# Approximate values from a learned model for materials that may not exist (not simulated directly)

When Ba<sub>3</sub>TaSb<sub>3</sub>S (No. 62) is calculated with ML-r2SCAN+rVV10, the mean lattice thermal conductivity with one isotope of each element at 300 K by the Boltzmann equation in r2SCAN is 1.19 W/(m K).
When SnOClH (No. 62) is calculated with ML-r2SCAN+rVV10, the mean lattice thermal conductivity with one isotope of each element at 300 K by the Boltzmann equation in r2SCAN is 1.32 W/(m K).
We ran ML-r2SCAN on KSiON (No. 46) and found that its mean lattice thermal conductivity with one isotope of each element at 300 K by the Boltzmann equation in r2SCAN is 6.3 W/(m K).
When Fe2AgGeSe2O11 (C2/m) (300 K) is calculated with ML-r2SCAN+U, the isotopically pure lattice thermal conductivity is 2.40 W/(m K).
We ran ML-r2SCAN on DyBi2O4Cl (P4/mmm) (at 300 K) and found that its isotopically pure lattice thermal conductivity is 6.7 W/(m K).
When Pb2ScAlS5 (Cmc2_1) (300 K) is calculated with ML-r2SCAN+rVV10, the isotopically pure lattice thermal conductivity is 1.07 W/(m K).
We ran ML-r2SCAN+rVV10 on K<sub>4</sub>Li<sub>2</sub>WNiAs<sub>4</sub> (No. 23) and found that its mean lattice thermal conductivity with one isotope of each element at 300 K by the Boltzmann equation in r2SCAN is 1.61 W/(m K).
We ran ML-r2SCAN+rVV10 on Sn<sub>3</sub>Te<sub>2</sub>S<sub>10</sub> (No. 12) (T/K = 300) and found that its isotopically pure lattice thermal conductivity is 2.97 W/(m K).
We ran ML-r2SCAN+U on Sr<sub>6</sub>Co<sub>4</sub>O<sub>13</sub> (strontium cobalt oxide) (No. 12) (T/K = 300) and found that its isotopically pure lattice thermal conductivity is 3.01 W/(m K).
When Ag<sub>2</sub>ZnSnSe<sub>2</sub>S<sub>2</sub> (No. 5) (T/K = 300) is calculated with ML-r2SCAN, the isotopically pure lattice thermal conductivity is 0.63 W/(m K).
We ran ML-r2SCAN on CsYMo<sub>2</sub>O<sub>8</sub> (cesium yttrium molybdenum oxide) (No. 13) (T/K = 300) and found that its isotopically pure lattice thermal conductivity is 1.09 W/(m K).
When silver periodate (No. 88) (T/K = 300) is calculated with ML-r2SCAN, the isotopically pure lattice thermal conductivity is 1.05 W/(m K).
We ran ML-r2SCAN on K<sub>2</sub>Al<sub>4</sub>SnTe<sub>8</sub> (potassium aluminum tin telluride) (No. 5) and found that its mean lattice thermal conductivity with one isotope of each element at 300 K by the Boltzmann equation in r2SCAN is 0.44 W/(m K).
When K<sub>2</sub>BiPuO<sub>6</sub> (potassium bismuth plutonium oxide) (No. 225) (T/K = 300) is calculated with ML-r2SCAN+U+rVV10, the isotopically pure lattice thermal conductivity is 3.24 W/(m K).
We ran ML-r2SCAN on LaHSe (No. 187) (T/K = 300) and found that its isotopically pure lattice thermal conductivity is 18.3 W/(m K).
We ran ML-r2SCAN+U on InCrTeO<sub>6</sub> (No. 163) (T/K = 300) and found that its isotopically pure lattice thermal conductivity is 17.8 W/(m K).
We ran ML-r2SCAN on LiRuO3 (R-3) (at 300 K) and found that its isotopically pure lattice thermal conductivity is 6.4 W/(m K).
We ran ML-r2SCAN+rVV10 on ordered Sr<sub>3</sub>As<sub>0.5</sub>P<sub>1.5</sub> (No. 5) (T/K = 300) and found that its isotopically pure lattice thermal conductivity is 1.33 W/(m K).
We ran ML-r2SCAN+D4 on IrSiS (No. 160) (temperature: 300) and found that its mean lattice thermal conductivity with one isotope of each element at 300 K by the Boltzmann equation in r2SCAN is 44 W/(m K).
When K<sub>2</sub>Co<sub>2</sub>GeO<sub>6</sub> (No. 12) (temperature: 300) is calculated with ML-r2SCAN, the mean lattice thermal conductivity with one isotope of each element at 300 K by the Boltzmann equation in r2SCAN is 15.4 W/(m K).
When Mg<sub>2</sub>Si<sub>2</sub>SbP<sub>3</sub> (No. 5) (temperature: 300) is calculated with ML-r2SCAN, the mean lattice thermal conductivity with one isotope of each element at 300 K by the Boltzmann equation in r2SCAN is 14.2 W/(m K).
We ran ML-r2SCAN on Fr<sub>2</sub>KTl<sub>3</sub>O<sub>6</sub> (francium potassium thallium oxide) (No. 166) (T/K = 300) and found that its isotopically pure lattice thermal conductivity is 2.08 W/(m K).
We ran ML-r2SCAN+U on HfZrVCO<sub>8</sub> (No. 2) (T/K = 300) and found that its isotopically pure lattice thermal conductivity is 4.7 W/(m K).
When ordered InSb<sub>0.5</sub>P<sub>0.5</sub> (No. 122) (T/K = 300) is calculated with ML-r2SCAN, the isotopically pure lattice thermal conductivity is 14.6 W/(m K).